{"formula": "orthorhombic LaScC2", "sg": "Pnma", "case": "C_Sc + Sc_C antisite pair, charge: 0", "xc": "ML-r2SCAN", "E_f (close antisite pair) [eV]": 5.70}
{"formula": "cubic TaCo2", "sg": "Fd-3m", "case": "Co_Ta + Ta_Co antisite pair, charge: 0", "xc": "ML-r2SCAN", "E_f (close antisite pair) [eV]": 0.93}
{"formula": "orthorhombic Co4Si9PtAu2", "sg": "Cmmm", "case": "Si_Au + Au_Si antisite pair, charge: 0", "xc": "ML-r2SCAN", "E_f (close antisite pair) [eV]": 1.28}
{"formula": "orthorhombic Cs2Au3Tl", "sg": "Pmma", "case": "Tl_Au + Au_Tl antisite pair, charge: 0", "xc": "ML-r2SCAN", "E_f (close antisite pair) [eV]": 0.48}
{"formula": "hexagonal ScSi2", "sg": "P6222", "case": "Sc_Si + Si_Sc antisite pair, charge: 0", "xc": "ML-r2SCAN", "E_f (close antisite pair) [eV]": 3.24}
{"formula": "Nb3Mo2O12", "sg": "Pbcn", "case": "Nb and Mo on each other's sites, charge: 0", "xc": "ML-r2SCAN", "E_f (close antisite pair) [eV]": 0.76}
{"formula": "Zr3NbN", "sg": "Cmcm", "case": "Nb and Zr on each other's sites, charge: 0", "xc": "ML-r2SCAN", "E_f (close antisite pair) [eV]": 0.91}
{"formula": "triclinic FeGa2SeS3", "sg": "P1", "case": "Fe_Se + Se_Fe antisite pair, charge: 0", "xc": "ML-r2SCAN", "E_f (close antisite pair) [eV]": 3.29}
{"formula": "Ru11TcO47Br", "sg": "P1", "case": "Br and Tc on each other's sites, charge: 0", "xc": "ML-r2SCAN", "E_f (close antisite pair) [eV]": 2.08}
{"formula": "orthorhombic LaPdIn4", "sg": "Cmcm", "case": "In_Pd + Pd_In antisite pair, charge: 0", "xc": "ML-r2SCAN", "E_f (close antisite pair) [eV]": 1.13}
{"formula": "trigonal Ti2GeO5", "sg": "P-3", "case": "Ti_Ge + Ge_Ti antisite pair, charge: 0", "xc": "ML-r2SCAN+U", "E_f (close antisite pair) [eV]": 1.51}
{"formula": "tetragonal SrNb2As2", "sg": "I4/mmm", "case": "As_Sr + Sr_As antisite pair, charge: 0", "xc": "ML-r2SCAN", "E_f (close antisite pair) [eV]": 5.26}
{"formula": "C20H36N2O4", "sg": "P-1", "case": "C and N on each other's sites, charge: 0", "xc": "ML-r2SCAN", "E_f (close antisite pair) [eV]": 0.78}
{"formula": "rhombohedral CoAl3O6", "sg": "R-3", "case": "Al_Co + Co_Al antisite pair, charge: 0", "xc": "ML-r2SCAN", "E_f (close antisite pair) [eV]": 0.37}
{"formula": "tetragonal FeSe", "sg": "I4/mmm", "case": "Fe_Se + Se_Fe antisite pair, charge: 0", "xc": "ML-r2SCAN+rVV10", "E_f (close antisite pair) [eV]": 5.50}
{"formula": "tetragonal SrEu2Zn", "sg": "P4/mmm", "case": "Zn_Eu + Eu_Zn antisite pair, charge: 0", "xc": "ML-r2SCAN", "E_f (close antisite pair) [eV]": 1.52}
{"formula": "tetragonal SrPd12", "sg": "I4/mmm", "case": "Pd_Sr + Sr_Pd antisite pair, charge: 0", "xc": "ML-r2SCAN", "E_f (close antisite pair) [eV]": 2.52}
{"formula": "monoclinic Mg(HSO4)2·H2O", "sg": "P21/c", "case": "H_Mg + Mg_H antisite pair, charge: 0", "xc": "ML-r2SCAN+rVV10", "E_f (close antisite pair) [eV]": 1.49}
{"formula": "orthorhombic RuO(NO3)2", "sg": "Immm", "case": "N_Ru + Ru_N antisite pair, charge: 0", "xc": "ML-r2SCAN", "E_f (close antisite pair) [eV]": 3.38}
{"formula": "triclinic Sr3Al4Te9", "sg": "P-1", "case": "Al_Sr + Sr_Al antisite pair, charge: 0", "xc": "ML-r2SCAN", "E_f (close antisite pair) [eV]": 2.12}
{"formula": "Zr3Cu4Ge4", "sg": "Immm", "case": "Zr and Cu on each other's sites, charge: 0", "xc": "ML-r2SCAN", "E_f (close antisite pair) [eV]": 2.54}
{"formula": "Ca2Zn7", "sg": "Cmcm", "case": "Zn and Ca on each other's sites, charge: 0", "xc": "ML-r2SCAN", "E_f (close antisite pair) [eV]": 1.76}
{"formula": "orthorhombic Mg3InAl", "sg": "Pnma", "case": "Al_Mg + Mg_Al antisite pair, charge: 0", "xc": "ML-r2SCAN", "E_f (close antisite pair) [eV]": 0.38}
{"formula": "tetragonal AlBSe2", "sg": "I-42d", "case": "B_Al + Al_B antisite pair, charge: 0", "xc": "ML-r2SCAN", "E_f (close antisite pair) [eV]": 1.90}
{"formula": "orthorhombic V2MoO5", "sg": "Cmcm", "case": "V–Mo antisite pair, charge: 0", "xc": "ML-r2SCAN", "E_f (close antisite pair) [eV]": 0.70}
{"formula": "orthorhombic GeAs", "sg": "Pnma", "case": "As_Ge + Ge_As antisite pair, charge: 0", "xc": "ML-r2SCAN", "E_f (close antisite pair) [eV]": 0.65}
{"formula": "tetragonal CaZnSe4O10", "sg": "P4/ncc", "case": "Ca_Zn + Zn_Ca antisite pair, charge: 0", "xc": "ML-r2SCAN", "E_f (close antisite pair) [eV]": 1.32}
{"formula": "triclinic MnCoTe2As4O14", "sg": "P-1", "case": "Mn_As + As_Mn antisite pair, charge: 0", "xc": "ML-r2SCAN+U", "E_f (close antisite pair) [eV]": 1.66}
{"formula": "monoclinic Al4Cu23IrRu3", "sg": "Cm", "case": "Cu_Ir + Ir_Cu antisite pair, charge: 0", "xc": "ML-r2SCAN", "E_f (close antisite pair) [eV]": -0.26}
{"formula": "monoclinic Cs2Np2O7", "sg": "C2/m", "case": "Cs_Np + Np_Cs antisite pair, charge: 0", "xc": "ML-r2SCAN", "E_f (close antisite pair) [eV]": 4.39}
{"formula": "Ho3CuGeS7", "sg": "P63", "case": "Ge and Cu on each other's sites, charge: 0", "xc": "ML-r2SCAN", "E_f (close antisite pair) [eV]": 2.26}
{"formula": "orthorhombic La9Sc3Sn4As4", "sg": "Pnma", "case": "Sn_La + La_Sn antisite pair, charge: 0", "xc": "ML-r2SCAN+rVV10", "E_f (close antisite pair) [eV]": 3.17}